crystal; symmetry; functional; result
FeSn₃; No. 221; ML-r2SCAN, quasi-harmonic to first order; α_V/3 at 300 K (r2SCAN) 20.9 10⁻⁶/K
Mg4BeS5; Cmc21; ML-r2SCAN, quasi-harmonic to first order; α_V/3 at 300 K (r2SCAN) 6.2 10⁻⁶/K
Au₃Ge₂; No. 15; ML-r2SCAN, quasi-harmonic to first order; α_V/3 at 300 K (r2SCAN) 17.0 10⁻⁶/K
Y₃GaN₄; No. 8; ML-r2SCAN; mean linear CTE at 300 K 6.4 10⁻⁶/K
Pd₈Au₇In₃; No. 38; ML-r2SCAN; mean linear CTE at 300 K 14.5 10⁻⁶/K
Zr₆IrAs₂; No. 189; ML-r2SCAN, quasi-harmonic to first order; α_V/3 at 300 K (r2SCAN) 8.8 10⁻⁶/K
YTaSc₂; No. 187; ML-r2SCAN, quasi-harmonic to first order; α_V/3 at 300 K (r2SCAN) 8.9 10⁻⁶/K
ScAl₅CoSiBi; No. 5; ML-r2SCAN, quasi-harmonic to first order; α_V/3 at 300 K (r2SCAN) 11.4 10⁻⁶/K
NbV₂N₅; No. 63; ML-r2SCAN; mean linear CTE at 300 K 5.6 10⁻⁶/K
Sn; Fm-3m; ML-r2SCAN; mean linear CTE at 300 K 21.3 10⁻⁶/K
CoMnO2; R-3m; ML-r2SCAN+U; mean linear CTE at 300 K 10.3 10⁻⁶/K
cubic spinel Zn₂SiO₄; -; ML-r2SCAN, quasi-harmonic to first order; α_V/3 at 300 K (r2SCAN) 8.1 10⁻⁶/K
VCoP; No. 194; ML-r2SCAN, quasi-harmonic to first order; α_V/3 at 300 K (r2SCAN) 8.9 10⁻⁶/K
LuF₃; No. 165; ML-r2SCAN, quasi-harmonic to first order; α_V/3 at 300 K (r2SCAN) 14.8 10⁻⁶/K
monoclinic ZrMo₂O₈; No. 15; ML-r2SCAN; mean linear CTE at 300 K 5.6 10⁻⁶/K
WOsBe; No. 46; ML-r2SCAN, quasi-harmonic to first order; α_V/3 at 300 K (r2SCAN) 5.5 10⁻⁶/K
NaY₂TlZn₂Se₆; No. 63; ML-r2SCAN+rVV10, quasi-harmonic to first order; α_V/3 at 300 K (r2SCAN) 17.2 10⁻⁶/K
Co₅Pd₄Ru₅; No. 43; ML-r2SCAN, quasi-harmonic to first order; α_V/3 at 300 K (r2SCAN) 10.8 10⁻⁶/K
Ca₃Ag₄In₄; No. 71; ML-r2SCAN, quasi-harmonic to first order; α_V/3 at 300 K (r2SCAN) 19.2 10⁻⁶/K
ScCu6Y6; Immm; ML-r2SCAN; mean linear CTE at 300 K 13.3 10⁻⁶/K
Ca₈Y₇In₈GaSe₃₂; No. 8; ML-r2SCAN, quasi-harmonic to first order; α_V/3 at 300 K (r2SCAN) 10.0 10⁻⁶/K
NiGeF6; R-3; ML-r2SCAN, quasi-harmonic to first order; α_V/3 at 300 K (r2SCAN) 20.7 10⁻⁶/K
ScVWN₄O₁₁; No. 8; ML-r2SCAN, quasi-harmonic to first order; α_V/3 at 300 K (r2SCAN) 9.1 10⁻⁶/K
Sb₃CuTe₅; No. 63; ML-r2SCAN, quasi-harmonic to first order; α_V/3 at 300 K (r2SCAN) 19.0 10⁻⁶/K
La₃ScTi₂Zn₉Ga₁₃; No. 148; ML-r2SCAN, quasi-harmonic to first order; α_V/3 at 300 K (r2SCAN) 15.7 10⁻⁶/K
Sc₂GeO₅; No. 15; ML-r2SCAN, quasi-harmonic to first order; α_V/3 at 300 K (r2SCAN) 4.1 10⁻⁶/K
Zn9Pd2Rh3Au2; Pm; ML-r2SCAN, quasi-harmonic to first order; α_V/3 at 300 K (r2SCAN) 13.9 10⁻⁶/K
Cu₂HgSbSe₄; No. 121; ML-r2SCAN; mean linear CTE at 300 K 10.7 10⁻⁶/K
SrF₂; No. 225; ML-r2SCAN, quasi-harmonic to first order; α_V/3 at 300 K (r2SCAN) 17.8 10⁻⁶/K
NaTm₂CNO₅; No. 4; ML-r2SCAN; mean linear CTE at 300 K 12.1 10⁻⁶/K
Ba₄Sr₂Al₆Pb₉; No. 65; ML-r2SCAN, quasi-harmonic to first order; α_V/3 at 300 K (r2SCAN) 19.3 10⁻⁶/K
La₅Si₃; No. 193; ML-r2SCAN; mean linear CTE at 300 K 10.3 10⁻⁶/K